Estimated by a model fitted to DFT

1. rhombohedral RbLaS₂(0001) with a hexagonal Pd₂Si(11-21) overlayer: ML-estimated r²SCAN+rVV10 (remark: this method failed a lab check: work of separation) work of separation 0.35 J/m²
2. cubic ZrC(100) with a tetragonal MnGa(001) overlayer: ML-estimated r²SCAN+rVV10 work of separation 2.71 J/m²
3. rhombohedral RbPrSe₂(0001) with a tetragonal VNi₃(112) overlayer: ML-estimated r²SCAN+rVV10 (remark: this method failed a lab check: work of separation) work of separation 0.55 J/m²
4. cubic YN(100) with an orthorhombic YGe₃(010) overlayer: ML-estimated r²SCAN+rVV10 (remark: this method failed a lab check: work of separation) work of separation 1.13 J/m²
5. Rh(001) bonded to TaN(10−11) (ε-TaN type): ML-estimated r²SCAN+rVV10 (remark: this method has passed no lab check, and failed one on pairs that react) work of separation 4.21 J/m²
6. orthorhombic LaCrO₃(100) with a cubic TiPtSn(110) overlayer: ML-estimated r²SCAN+rVV10 work of separation 2.34 J/m²
7. monoclinic PbTi₃O₇(001) with a cubic Si(100) overlayer: ML-estimated r²SCAN+rVV10 work of separation 1.76 J/m²
8. P63/mmc Os(0001) on Immm Li2PdO2(001): ML-estimated r²SCAN+rVV10 (remark: this method failed a lab check: work of separation) work of separation 0.99 J/m²
9. orthorhombic FeSe₂(101) with a hexagonal InN(11-20) overlayer: ML-estimated r²SCAN+rVV10 work of separation 1.28 J/m²
10. TiO₂(101) (P4₂/mnm) with a hexagonal ZrB₂(10-11) overlayer: ML-estimated r²SCAN+rVV10 (remark: this method failed a lab check: work of separation) work of separation 2.35 J/m²
11. tetragonal Mo₂N(100) with a hexagonal NbN(10-10) overlayer: ML-estimated r²SCAN+rVV10 work of separation 3.92 J/m²
12. cubic NaF(100) with a tetragonal Ti₄O₅(001) overlayer: ML-estimated r²SCAN+rVV10 (remark: this method failed a lab check: work of separation) work of separation 0.88 J/m²
13. cubic NbC(100) with an orthorhombic NiB(010) overlayer: ML-estimated r²SCAN+rVV10 work of separation 2.16 J/m²
14. hexagonal WC(10-11) with a cubic HoHg(100) overlayer: ML-estimated r²SCAN+rVV10 work of separation 3.69 J/m²
15. P42/mnm GeO2(110) on Cmcm NaAlF4(010): ML-estimated r²SCAN+rVV10 work of separation 0.37 J/m²
16. cubic TbMg(100) with a cubic Nb₃Au(100) overlayer: ML-estimated r²SCAN+rVV10 work of separation 3.36 J/m²
17. Rh(111) on MgB-ended MgB2(10−14) (aluminium diboride structure): ML-estimated r²SCAN+rVV10 (remark: this method has passed no lab check, and failed one on pairs that react) work of separation 3.85 J/m²
18. I4/m Ti5Se4(110) on F-43m GaAs(110): ML-estimated r²SCAN+rVV10 (remark: this method failed a lab check: work of separation) work of separation 0.59 J/m²
19. trigonal MgCl₂(0001) with a tetragonal TbVO₄(100) overlayer: ML-estimated r²SCAN+rVV10 work of separation 0.3 J/m²
20. cubic LaPd₃(111) with a cubic HoTl(111) overlayer: ML-estimated r²SCAN+rVV10 work of separation 2.35 J/m²
21. Fm-3m Co(111) on Im-3m Na(110): ML-estimated r²SCAN+rVV10 work of separation 1.5 J/m²
22. hexagonal Zr(0001) with an orthorhombic Fe₃Al₂Si₄(010) overlayer: ML-estimated r²SCAN+rVV10 work of separation 3.49 J/m²
23. monoclinic MoO₂(010) with an orthorhombic Cu₃Sn(100) overlayer: ML-estimated r²SCAN+rVV10 work of separation 0.96 J/m²
24. tetragonal TiAl(110) with a tetragonal Co₂B(101) overlayer: ML-estimated r²SCAN+rVV10 work of separation 4.46 J/m²